Machine-learning estimates for materials that may not exist (not first-principles results).

Crystal, Symmetry, Functional, N(EF) [per eV per atom]
Ca2LaNbSi13Ge12, Cm, ML-DFT-r2SCAN, 0.139
Ti5Si2Sb, No. 140, ML-DFT-r2SCAN, 0.87
intermetallic Na5Sr2Gd2Zr, No. 71, ML-r²SCAN+rVV10, 0.713
ScGeSe, No. 129, ML-DFT-r2SCAN, 0.366
Ag4AuGa, P-1, ML-DFT-r2SCAN, 0.259
Au2Pd5Cu3Mn5Mg5, No. 160, ML-DFT-r2SCAN, 0.351
Rh13Pd6Fe9Cr3Mg, No. 51, ML-DFT-r2SCAN, 0.534
Nd3MnSi2, Pnma, ML-DFT-r2SCAN, 0.548
intermetallic Ta5Pd2Bi, No. 12, ML-DFT-r2SCAN, 0.74
Ti9Sc2Ru18B8 (titanium scandium ruthenium boride), No. 127, ML-DFT-r2SCAN, 0.393
Li3Si2 (lithium silicide), No. 9, ML-DFT-r2SCAN, 0.155
intermetallic Sc4GaCs2Zn, No. 166, ML-DFT-r2SCAN, 0.74
ErUNb3Si2Ir3, Pm, ML-DFT-r2SCAN, 0.482
intermetallic VNi5Pt6, No. 65, ML-DFT-r2SCAN, 0.90
FeCrSe2, P-4m2, ML-r²SCAN+rVV10, 0.273
intermetallic CaZr5FePt2, No. 123, ML-DFT-r2SCAN, 0.78
intermetallic BaSrMgGa, No. 160, ML-r²SCAN+rVV10, 0.621
intermetallic NbW7, No. 166, ML-DFT-r2SCAN, 0.345
intermetallic Sc4Pd3, No. 166, ML-DFT-r2SCAN, 0.673
intermetallic Ti14NbRu, No. 65, ML-DFT-r2SCAN, 1.18
CaMgCu3, P63/mmc, ML-DFT-r2SCAN, 0.391
intermetallic Ni4Pd2Bi5, No. 10, ML-r²SCAN+rVV10, 0.569
intermetallic ThNi2, No. 139, ML-DFT-r2SCAN, 0.575
Ag4Co4Ga6Sc2La5, No. 87, ML-DFT-r2SCAN, 0.569